ML-r2SCAN+rVV10 with HSE06 band edges predicts that the cubic NaF (100)/rock-salt CdO (100) heterojunction has a barrier height for holes going from the film to the substrate of -3.4 eV. ML-HSE06 hybrid DFT predicts that a Co atom occupying a Cu lattice site in tetragonal Al₃CuP₂Se₂ [P-4m2, no. 115] (remark: further charges may be stable) has a charge-state transition level (0/+1) referenced to the VBM of 1.1 eV. ML-r2SCAN with HSE06 band edges predicts that H in an interstitial position in tetragonal In₃Ru [P4₂/mnm, no. 136] (in the growth environment that most promotes this defect) (remark: further charges may be stable) has a defect formation enthalpy with the Fermi energy at midgap of 0.8 eV. an ML model of a dielectric-dependent hybrid with spin–orbit coupling predicts that an Ag₀.₅K₀.₅TaO₃/Ca₀.₅Sr₀.₅ZrO₃ heterostructure on a (001) BaZr₀.₅Ti₀.₅O₃ substrate (remark: this method failed a lab check) has a barrier height for holes going from the first layer to the second layer of 0.7 eV.